Estimates only: a machine-learned model predicted what each named method would give, and no value below is a calculation or measurement. Some random noise has been added.

At the estimated HSE06 level, the binding energy (separated minus paired, all defects neutral) for an adsorbed N atom captured by a vacancy on the Mo sublattice in MoSe2 monolayer is 1.66 eV.
For the binding energy (positive if they attract) (between neutral defects) for a S substitutional on N adjacent to a Ge substitutional on B (SN–GeB) in hexagonal boron nitride, the estimated HSE06 value is 3.1 eV.
[estimated HSE06] The binding energy E_b (neutral defects, energy released on pairing) for the Se_O-Zrᵢ associate in InGaZnO₄ (P2/m, long-range-ordered alloy) is -0.01 eV.
If you need the pair binding energy (energy of the isolated neutral defects minus that of the neutral pair) for an extra Cl atom on the monolayer and a single Mo adatom on neighbouring sites in MoS2 monolayer, estimated HSE06 gives about 3.6 eV.
According to estimated r2SCAN+rVV10, the relaxed separation energy per unit area for Cr (110) in contact with rutile-type TiO2 (100) across an interface containing C impurities at 6.2e14 cm⁻² (remark: this method failed a lab check: a work of adhesion's change between two substrates) equals 1.4 J/m2.
For the Au (001)/Li2O (110) interface after the addition of 4.5e14 Cl atoms per square centimetre (remark: this method failed a lab check: a work of adhesion's change between two substrates), the separation energy per unit area (after relaxation, impurity kept on the side that minimizes the energy) at the estimated r2SCAN+rVV10 level of theory is 0.9 J/m2.
Property: total complex binding energy (summed formation energies of the neutral constituents minus that of the neutral cluster); system: a vacancy decorated with two Zn and one As on adjacent substitutional sites in diamond-cubic Ge; estimated HSE06 value: 3.7 eV.
The E_bind (neutral pair from neutral constituents, positive = bound) obtained with estimated HSE06 for Nb on Ga's site next to interstitial Na in zinc-blende GaAs (F-43m) is 0.5 eV.
In the case of an extra Ti atom between lattice sites added to a cluster of one Be substituted next to a vacancy in Ge, the capture energy (drop in energy on adding one neutral interstitial to the neutral cluster) from estimated HSE06 is about 3.2 eV.
The predicted binding energy of the complex for neutral defects (> 0 is attractive) for a complex of a vacant Ga site and Au in an interstitial position in zinc blende GaP, using estimated HSE06, is 3.8 eV.
Modelling the Hf5Ge3/Si (110) interface with the Al_i defect (remark: an idealized interface) with estimated r2SCAN, one finds that the segregation energy per dopant atom is -2.80 eV.
Note that the estimated HSE06 association energy for neutral pair from neutral constituents (positive if bound) for a S-on-O substitution next to a Ba-on-Ga substitution in beta-Ga2O3 (C2/m, No. 12) is -0.4 eV.
For the binding energy Eb for neutral defects (energy cost of separating the pair) for a manganese atom occupying a tungsten lattice site adjacent to an antimony atom occupying a sulfur lattice site (Mn_W–Sb_S) in 2H-tungsten(IV) sulfide, the estimated HSE06 value is 0.7 eV.
The predicted E_bind for neutral pair from neutral constituents (energy cost of separating the pair) for P on Ge's site next to interstitial Sc in zinc-blende SiGe (F-43m, an ordered alloy), using estimated HSE06, is about 0.6 eV.
